# Neural-network predictions for known or invented materials (not simulated directly)

Q: What does ML-r2SCAN+rVV10 with HSE06 band edges give for Zn on Mg's site in Mg4ZnSe5 (space group R3m) (in the growth that favours it most) (remark: further charges may be stable)?
A: The formation energy ΔEf with the Fermi level at the center of the bandgap is -0.03 eV.

Task: estimate the ML-r2SCAN+rVV10 result for the CsLa2CuS4 (001) surface (space group Cmcm, no. 63).
Answer: γ_surf 0.57 J/m²

Task: estimate the ML-r²SCAN result for amorphous Sb74Y26 oxynitride with 16% N (remark: a learned potential made the glass).
Answer: DC dielectric constant 20.6

Task: estimate the ML-r2SCAN+rVV10 with HSE06 band edges result for a calcium magnesium nitride (0001)/strontium metaniobate (010) junction.
Answer: VBO (CaMg2N2 − SrNb2O6) 3.12 eV

Task: estimate the ML-r²SCAN result for KSc2Hf3C8O2 (space group P4/mmm, no. 123).
Answer: modulus of rigidity 84 GPa

Q: What does ML-r2SCAN+rVV10 give for Sr2BiInO6 (space group C2/c)?
A: The hole effective mass mh* is 2.32 m_e.

Q: What does ML-HSE06 give for CuMnGaO2(SO4) (space group Cc, no. 9)?
A: The predicted band-gap energy is 2.69 eV.

Task: estimate the ML-HSE06 + spin-orbit coupling result for the interface of In0.3125Al0.5Ga0.1875As with indium phosphide, coherently strained to (110)-oriented Ge (remark: this method failed a lab check).
Answer: CBO (InP − In0.3125Al0.5Ga0.1875As) -0.29 eV

Q: What does ML-r2SCAN+rVV10 give for Si-Sc-O-N glass (cation ratio Si:Sc = 63:37, N/(N+O) = 0.21) (remark: a learned potential made the glass)?
A: The elastic modulus (E) is 110 GPa.

Task: estimate the ML-r2SCAN+U result for the Cu2ZnPdO4 (010) surface (space group Cmmm, no. 65) (from the bulk band edges).
Answer: VBM depth below vacuum 5.17 eV

Q: What does ML-r²SCAN give for IrTe2 on CdS(10-10)?
A: The specific interfacial energy is 0.73 J/m².

Q: What does ML-r2SCAN+rVV10 give for a praseodymium aluminate (11-20)/copper(100) junction, lattice match 4 (remark: this method failed a lab check)?
A: The work per unit area to separate the interface into two free surfaces is 1.36 J/m².

Task: estimate the ML model of a dielectric-dependent hybrid + spin-orbit coupling result for the interface of β-Al0.25In0.5Ga1.25O3 with β-Ga0.5Al1.5O3, coherently strained to (010)-oriented β-Al1.25In0.25Ga0.5O3 (remark: this method failed a lab check).
Answer: CBO (β-Al1.5Ga0.5O3 − β-Al0.25In0.5Ga1.25O3) 1.87 eV

Q: What does ML-r²SCAN give for crystalline YZrN2 deposited on a-HfSiO4, with 2 interfacial O atoms per nm² (remark: a learned potential made the glass)?
A: The work of separation W_sep without relaxation is 2.83 J/m².

Task: estimate the ML-BEEF-vdW, on RPBE's structures result for the (001) surface of La8Co2Ir (space group C2/m).
Answer: BEEF-vdW hydrogen adsorption energy E_ads -0.70 eV

Task: estimate the ML-HSE06 + spin-orbit coupling result for the interface of germanium with Al0.875In0.125As, coherently strained to (001)-oriented Si0.5625Ge0.4375 (remark: this method failed a lab check).
Answer: VBO (Ge − In0.125Al0.875As) 1.06 eV

Q: What does ML-r²SCAN give for Ir3La deposited on a-Al2O3, with 7 interfacial O atoms per nm² (remark: a learned potential made the glass)?
A: The work of separation W_sep without relaxation is 2.48 J/m².

Task: estimate the ML-r²SCAN result for an isolated Mn solute atom in Al (space group P6_3/mmc, no. 194).
Answer: enthalpy of dissolution of the solute from its elemental form -0.52 eV

Q: What does ML-r2SCAN+rVV10 give for amorphous In50Zn44Sn6 oxide (remark: a learned potential made the glass)?
A: The formation energy per atom (E_form) is -1.68 eV per atom.

Q: What does ML-r2SCAN+rVV10 give for the (011) surface of LiBaUTe3 (space group Cmcm)?
A: The electron work function is 3.83 eV.

Task: estimate the ML-HSE06 result for Fe2C2P3H3F5 (space group C2/c, no. 15).
Answer: predicted band-gap energy 1.83 eV

Task: estimate the ML-r2SCAN+rVV10 with HSE06 band edges result for single-layer tin selenide in contact with Ti3C2Cl2 (remark: this method failed a lab check).
Answer: n-type barrier height 1.31 eV

Q: What does ML-r2SCAN+rVV10 give for the Ta2Pd3S8 (110) surface (space group Pbam, no. 55)?
A: The VBM depth below vacuum is 5.73 eV.

Task: estimate the ML-r²SCAN result for Ga and W on each other's sites in W2Ga (space group I4/mcm) (charge: 0).
Answer: formation energy of a close antisite pair 2.33 eV